Compound & Space group & System & Method & Remark & Result \\
\hline
orthorhombic CdSb2Se2S2(001) surface & Pnma & - & ML-DFT-r2SCAN & - & specific surface energy 0.15 J/m2 \\
non-crystalline ZrLaON (29.3 at.% Zr, 7.3 at.% La, 50.7 at.% O and 12.7 at.% N) & - & - & ML-r2SCAN with HSE06's shift & a learned potential made the glass; this method failed a lab check & predicted Tauc gap energy ET 3.62 eV \\
monoclinic V3Ga2Cu10Au30 & C2/m & - & ML-DFT-r2SCAN & - & predicted electronic band gap 0.00 eV \\
tetragonal Ho2Sc2Pb & P4/mbm & - & ML-DFT-r2SCAN & - & resistivity ρ at 300 K 112 uOhm cm \\
hexagonal Zn2InAlO5 & P63/mmc & - & ML-DFT-r2SCAN & - & electron effective mass m* 0.30 m₀ \\
monolayer MoSe2 on Ti3C2Cl2 & - & - & ML-r2SCAN+rVV10 & - & work of separation without relaxation 0.28 J/m2 \\
monoclinic In2AlCrS6(130) surface & C2/c & from the bulk band edges & ML-DFT-HSE06 & - & ionization energy 6.84 eV \\
rhombohedral Ni6ReCo6 & R-3m & - & ML-DFT-r2SCAN & - & predicted electronic band gap 0.00 eV \\
trigonal Y2RuTe2(01-11) surface & P-3m1 & - & ML-DFT-r2SCAN & - & E_ads(N) from r2SCAN -0.86 eV \\
monoclinic AcO(OH) & P21/m & (111) facet, from the bulk band edges & ML-DFT-HSE06 & - & ionization energy 5.63 eV \\
non-crystalline Te-Sb-Ga (19 at.% Sb and 16 at.% Ga, balance Te) & - & - & ML-r2SCAN+rVV10 & a learned potential made the glass & ΔEf -0.11 eV atom⁻¹ \\
non-crystalline Te-As-P-Ge (29 at.% As, 23 at.% P and 16 at.% Ge, balance Te) & - & - & ML-r2SCAN+rVV10 & a learned potential made the glass & ΔEf 0.12 eV atom⁻¹ \\
monoclinic Mg2Pd3O8 & C2/m & - & ML-DFT-r2SCAN & - & ε(0) 10.8 \\
Nb3Ag3Se4S2O21 & P1 & (-112) surface, from the bulk band edges & ML-r2SCAN+rVV10 & - & ionization energy 6.77 eV \\
orthorhombic Ru2MnSn & Cmcm & - & ML-DFT-r2SCAN & - & plasma frequency 3.09 eV \\
tetragonal CuIn2PS2 & I-4m2 & - & ML-DFT-HSE06 & - & optical dielectric constant 7.77 \\
amorphous Y37Al34Si29 oxide & - & - & an ML model of a learned potential & - & mass density 3.67 g/cm³ \\
crystalline Ta3TiN4 on amorphous ZrO2 with 2 O/nm² between them & - & - & ML-DFT-r2SCAN & a learned potential made the glass & ideal work of separation with unrelaxed surfaces 3.81 J/m2 \\
Cr3Re2MoPt6 & P4/mmm & - & ML-DFT-r2SCAN & - & plasma frequency 4.04 eV \\
YIn3/GaAs(110) & - & - & ML-DFT-r2SCAN & - & γ_int 0.30 J/m2 \\
orthorhombic CePuZr4N8 & Amm2 & - & ML-DFT-r2SCAN & - & bulk elastic modulus 204 GPa \\
non-crystalline silicon zirconium lutetium lanthanum oxide (Zr/(Si+Zr+Lu+La) = 0.17, Lu/(Si+Zr+Lu+La) = 0.12, La/(Si+Zr+Lu+La) = 0.06) & - & - & ML-r2SCAN+rVV10 & a learned potential made the glass & Young's modulus of elasticity 75 GPa \\
amorphous B0.8Mg0.2O1.4 on 4H-SiC & - & - & ML-r2SCAN with hybrid band edges & a learned potential made the glass; this method failed a lab check & CBO (insulator relative to the semiconductor) 2.80 eV \\
tetragonal La2MgCu2SbAs4 & I-4m2 & - & ML-r2SCAN+rVV10 & - & plasma frequency 4.43 eV \\
cubic Ba2Pd3Zn & Pm-3m & - & ML-DFT-r2SCAN & - & bulk elastic modulus 57 GPa \\
monoclinic La3Rh4Zn7 & C2/m & - & ML-DFT-r2SCAN & - & formation energy per atom -0.56 eV atom⁻¹ \\
rhombohedral Cu4Zn3 & R-3 & - & ML-DFT-HSE06 & - & predicted electronic band gap 0.00 eV \\
amorphous Sc0.6P0.4O1.9/GaN gate stack & - & - & ML-r2SCAN with hybrid band edges & a learned potential made the glass; this method failed a lab check & CBO (insulator relative to the semiconductor) 3.14 eV \\
Pt7YCu2 & Pa-3 & (100) surface & ML-DFT-r2SCAN & - & specific surface energy 1.74 J/m2 \\
SrHCl(001) (P4/nmm)/Cu2ZnSiS4(010) (Pmn21) interface & - & - & ML-r2SCAN+rVV10 & this method failed a lab check & work of separation 0.31 J/m2 \\
tetragonal YAgSe2 & P-421m & N_Se center & ML-r2SCAN+rVV10 with HSE06 band edges & further charges may be stable & acceptor ionization energy (0/-) 0.01 eV \\
MgAg/α-Ga2O3(0001) & - & - & ML-r2SCAN with HSE06 band edges & this method failed a lab check & n-type barrier height 0.09 eV \\